Estimated by a model fitted to DFT

The Al_Ti-Y_Ti associate in tetragonal strontium titanium trioxide [I4/mcm] was studied in ML-HSE06 (remark: shallow levels aren't counted), where its transition level above valence band (0/-2) equals 0.55 eV.

Within ML-estimated HSE06, F on N's site next to Sn on B's site in BN [F-43m] is found to have a binding energy (positive if they attract) (between neutral defects) of 3.56 eV.

Within estimated HSE06, the C_Se-P_Se associate in cubic zinc monoselenide (remark: shallow levels aren't counted) is found to have a transition level above valence band (-1/-2) of 1.21 eV.

The La_Ga-Zn_Ga associate in monoclinic gallium sesquioxide was studied in ML-estimated HSE06, where its binding energy (positive if they attract) (La_Ga(0) + Zn_Ga(+1) → La_Ga–Zn_Ga(+1)) equals 0.35 eV.

Within surrogate r2SCAN, vacancy-assisted diffusion of substitutional Cd on C sites in 3C-carborundum (2- charge state) is found to have a migration barrier of 5.15 eV.

The Mo_Hf-Liᵢ associate in monoclinic hafnium(IV) oxide [P2₁/c] was studied in surrogate HSE06 (remark: shallow levels aren't counted), where its transition level above valence band (+3/+2) equals 2.41 eV.

Ag on Ga's site next to Re on Ga's site in zinc-blende GaAs [F-43m] was studied in estimated HSE06, where its binding energy (positive if they attract) (Ag_Ga(-1) + Re_Ga(+1) → Ag_Ga–Re_Ga(0)) equals 0.83 eV.

The As_Zr-Sn_Zr associate in monoclinic zirconium(IV) oxide [P2₁/c] was studied in ML-HSE06, where its binding energy (positive if they attract) (As_Zr(-3) + Sn_Zr(-2) → As_Zr–Sn_Zr(-5)) equals -0.57 eV.

The Ag_C-Feᵢ associate in cubic diamond (carbon) was studied in ML-predicted HSE06, where its binding energy (positive if they attract) (between neutral defects) equals 5.91 eV.

Within ML-predicted r2SCAN, Ru diffusing interstitially in diamond-cubic elemental silicon (2+ charge state) is found to have a migration barrier of 1.24 eV.

The Be_Hf-Mn_Zr associate in hafnium zirconate [Pc] (ordered mixed crystal) was studied in ML-predicted HSE06, where its binding energy (positive if they attract) (Be_Hf(+1) + Mn_Zr(+1) → Be_Hf–Mn_Zr(+2)) equals 0.85 eV.

Within ML-estimated HSE06, Si at the B position complexed with the vanadium interstitial in cubic boron monoarsenide is found to have a binding energy (positive if they attract) (Fermi level at the valence band's top) of -0.36 eV.

Within estimated HSE06, the Be_Zn-Lu_Zn associate in indium gallium zinc oxide [P2/m] (ordered mixed crystal) (remark: shallow levels aren't counted) is found to have a transition level below conduction band (+2/+1) of 2.96 eV.

Within surrogate HSE06, the Lu_Be-P_O associate in bromellite (beryllium monoxide) (remark: shallow levels aren't counted) is found to have a transition level above valence band (+4/+3) of 0.87 eV.

The V_N-Fᵢ associate in wurtzite gallium mononitride [P6₃mc] was studied in ML-HSE06, where its binding energy (positive if they attract) (v_N(+1) + F_i(-1) → v_N–F_i(0)) equals 1.72 eV.

The Fe interstitial complexed with the vanadium interstitial in wurtzite aluminium nitride was studied in surrogate HSE06 (remark: shallow levels aren't counted), where its transition level above valence band (+4/+3) equals 0.86 eV.

The Se_O-V_Sc associate in cubic scandium sesquioxide [Ia3̄] was studied in ML-predicted HSE06, where its binding energy (positive if they attract) (between neutral defects) equals 4.34 eV.

The Ge_Sn-Sb_Sn associate in rutile tin(IV) oxide [P4₂/mnm] was studied in ML-predicted HSE06, where its binding energy (positive if they attract) (Fermi level at the valence band's top) equals -0.28 eV.

Na migration by the vacancy mechanism in GaSb [F-43m] (zinc-blende, on Ga's site, paired with a vacancy of Ga, charge +1) was studied in surrogate r2SCAN, where its migration barrier equals 1.67 eV.

Ba diffusing interstitially in α-quartz silicon(IV) oxide (2+ charge state) was studied in ML-predicted r2SCAN, where its migration barrier equals 0.41 eV.

The B_Ca-Niᵢ associate in cubic calcium difluoride was studied in ML-HSE06, where its binding energy (positive if they attract) (B_Ca(+1) + Ni_i(+2) → B_Ca–Ni_i(+3)) equals 0.42 eV.

A vacancy of Ge next to interstitial N in diamond-cubic Ge [Fd-3m] was studied in ML-predicted HSE06, where its binding energy (positive if they attract) (Fermi level at the valence band's top) equals 2.08 eV.

Nb diffusing interstitially in zircon-type hafnium(IV) silicate (2+ charge state) was studied in estimated r2SCAN, where its migration barrier equals 0.54 eV.

Within ML-estimated r2SCAN, vacancy-assisted diffusion of substitutional N on Si sites in orthorhombic nickel monosilicide is found to have a migration barrier of 1.68 eV.

Within ML-predicted HSE06, the Ga_P-Pᵢ associate in ZB indium monophosphide (remark: shallow levels aren't counted) is found to have a transition level above valence band (+1/0) of 1.05 eV.

As on O's site next to Lu on Cu's site in Cu2O [Pn-3m] was studied in ML-estimated HSE06, where its binding energy (positive if they attract) (As_O(-1) + Lu_Cu(+1) → As_O–Lu_Cu(0)) equals 0.88 eV.

C migration by the interstitial mechanism in Y3Al5O12 [Ia-3d] (garnet, charge +2) was studied in ML-predicted r2SCAN, where its migration barrier equals 1.28 eV.

Within surrogate r2SCAN, vacancy-assisted diffusion of substitutional S on O sites in rutile germanium(IV) oxide (neutral charge state) is found to have a migration barrier of 3.68 eV.

The Fe_Zn-Kᵢ associate in B4 zinc monoxide was studied in estimated HSE06, where its binding energy (positive if they attract) (Fe_Zn(+1) + K_i(+1) → Fe_Zn–K_i(+2)) equals -0.45 eV.

The Se_O-Nᵢ associate in cubic yttrium sesquioxide [Ia3̄] was studied in estimated HSE06, where its binding energy (positive if they attract) (Se_O(0) + N_i(-2) → Se_O–N_i(-2)) equals 0.24 eV.

The Se_P-V_P associate in 3C-gallium monophosphide was studied in ML-estimated HSE06 (remark: shallow levels aren't counted), where its transition level above valence band (+2/0) equals 0.79 eV.

The Ag_Mg-F_O associate in magnesium monoxide [Fm3̄m] was studied in ML-HSE06, where its binding energy (positive if they attract) (Fermi level at the valence band's top) equals -0.27 eV.